Surrogate-model predictions

[ML-r2SCAN] Ca8Sc2Sb6PtAu2 [Fd-3m]: predicted band gap = 0.39 eV
[ML-r²SCAN+rVV10 with HSE06 band edges] single-layer ZrNCl/Fe (110) interface (remark: this method failed a lab check): electron barrier = 0.07 eV
[ML-r²SCAN with hybrid band edges] a-Hf₀.₆Y₀.₄O₁.₈/single-layer WSe₂ interface (remark: a learned potential made the glass; this method failed a lab check): electron barrier = 2.14 eV
[ML-r2SCAN] ZnCs₃H₅(100) surface [I4/mcm, no. 140], from the bulk band edges: ionization potential = 3.27 eV